Predictions of a model fitted to DFT

Calculations on 53HfO2-24TiO2-23SrO glass (mol%) with ML-r2SCAN (remark: a learned potential made the glass) yield a DC dielectric constant of 18.2.
With ML-RPBE, we obtain for the (110) surface plane of FeIn in Pm-3m, No. 221 an E_ads(S) from RPBE of -1.32 eV.
With ML-r2SCAN, we obtain for amorphous Ga54In29Mg17 oxide (remark: a learned potential made the glass) a DC dielectric constant of 12.6.
Calculations on Ac2In3GaSn4 in P-4m2, No. 115 with ML-r2SCAN yield a bare plasma frequency ωpl of 4.70 eV.
Calculations on the (100) surface plane of Ni2WO4 in Cmc2_1, No. 36 with an ML model of the study of adsorption in HSE06 (starting from r2SCAN's structures) yield an E_ads of H2O (HSE06) of -0.85 eV.
Calculations on Sr2Zr2Cu6Zn9 in R-3m, No. 166 with ML-PBEsol yield a resistivity ρ at 300 K of 41.4 uOhm cm.
With ML-r2SCAN, we obtain for the (110) surface plane of Ti2La5FeB2 in P4/mbm, No. 127 a WF of 2.61 eV.
With ML-r2SCAN, we obtain for Hf3AuC in Cmcm, No. 63 a resistivity ρ at 300 K of 47 uOhm cm.
With ML-HSE06, we obtain for the (10-11) surface plane of NaInS2 in R-3m, No. 166 (from the bulk band edges) a VBM depth below vacuum of 5.90 eV.
Calculations on the monoclinic CaGa4O7(100)/cubic CuI(100) heterojunction with ML-r2SCAN+rVV10 with HSE06 band edges yield a barrier height for holes going from the film to the substrate of -2.57 eV.
With ML-r2SCAN, we obtain for MnMoS3 in R-3, No. 148 a compression modulus of 88 GPa.
Calculations on a film of cubic Fe(110) on rhombohedral Ba3As2O8(0001) with ML-r2SCAN+rVV10 with HSE06 band edges (remark: this method failed a lab check) yield an n-SBH of 1.83 eV.
Calculations on InAlTeSe in R-3c, No. 167 with ML-r2SCAN+rVV10 yield a compression modulus of 23.7 GPa.
With ML-PBEsol, we obtain for Sr4Mg16Zn16InNi in R-3, No. 148 a formation enthalpy of -0.12 eV atom⁻¹.
With ML-r2SCAN+rVV10, we obtain for C3H6LiO7Ge in P-1, No. 2 (remark: without LO-TO splitting) a highest optical phonon frequency at Γ of 3617 cm⁻¹.
With ML-r2SCAN, we obtain for La8Al3In7Ga2Sn8 in P3m1, No. 156 a bare plasma frequency ωpl of 2.07 eV.
Calculations on SrNbVO6 in P-1 with ML-r2SCAN yield a clamped-ion permittivity ε∞ computed with the r2SCAN functional of 4.15.
Calculations on Rb3Li4NdMo8O29 in P2_1, No. 4 with ML-r2SCAN yield an electron effective mass m* of 19.8 m₀.
With ML-r2SCAN, we obtain for Y3SiBi4 in Pm-3m, No. 221 a compression modulus of 57 GPa.
With ML-r2SCAN+rVV10 with HSE06 band edges, we obtain for a film of trigonal TiTe2(0001) on orthorhombic LiB3O5(100), coincidence cell 2 (remark: this method failed a lab check) an n-SBH of 4.22 eV.
With ML-r2SCAN+rVV10 with HSE06 band edges, we obtain for the tetragonal KrF2(101)/tetragonal CuInS2(110) heterojunction a barrier height for holes going from the film to the substrate of -2.31 eV.
Calculations on monoclinic Pt5Se4(001) covered by cubic LaRh2(110) with ML-r2SCAN+rVV10 (remark: this method failed a lab check) yield a work of separation per unit area of 2.48 J/m2.
Calculations on Sn9V4Se4S19 in P3, No. 143 with ML-GW (G₀W₀@HSE06) yield an estimated bandgap of 1.10 eV.
With ML-r2SCAN+rVV10, we obtain for the (11-20) surface plane of Sr3Zn2CdSn3 in P6_322, No. 182 a surface energy of 0.87 J/m2.